Estimates, from a fitted model

# ML-estimated second-order elastic constant C11 [GPa]; ML-estimated modulus of rigidity [GPa]; ML-estimated average atomic volume [Å³]; ML-estimated thermal conductivity λ [W m⁻¹ K⁻¹]; ML-estimated highest phonon frequency [wavenumbers]
Tl3Sb7Se12: 39, 12.1, 28, 0.62, 213
Rb2SeBr6: 22, 7.7, 32, 0.56, 223
CeAl4Ni2I3O17: 160, 41.0, 13.4, 1.9, 920
Ba3Al2I3F9: 65, 17.4, 21, 1.4, 631
Ce2NdAsO7: 220, 56, 14.4, 2.1, 782
MnCu: 130, 49.1, 13.3, 50, 228
Cu0.78Zn1.22: 180, 56, 13.4, 90, 259
MnClF: 80, 20.8, 17.7, 2.5, 399
Ba2C: 36, 8.7, 36, 1.5, 382
Cl9Fe2H3: 29, 7.6, 21, 2.3, 1413
BaAgF3: 90, 17.7, 17.3, 1.2, 372
Rh4Si: 350, 96, 13.5, 16, 340
DyAg3Bi2: 100, 21.4, 23, 16, 147
Zn2Si (Fm-3m, cubic): 130, 49.1, 17.3, 12, 252
NaYBr4: 31, 7.1, 32, 0.9, 213
Mn2C: 290, 102, 9.6, 14, 607
BaBr0.25I0.75F: 61, 16.8, 28, 1.2, 270
ZrN2: 490, 174, 10.1, 27, 883
Dy4.62MnMg0.38: 75, 24.5, 28, 0.9, 188
Cd3SrV2O9: 150, 34.6, 13.6, 1.8, 861
Fe0.85Mn0.15: 200, 78, 12.1, 35, 310
Zr0.92Ti0.08C0.94: 460, 168, 13.1, 27, 563
Co0.8Mn0.2O: 250, 65, 9.9, 6.9, 460
RbSc2: 30, 8.0, 39, 6.3, 215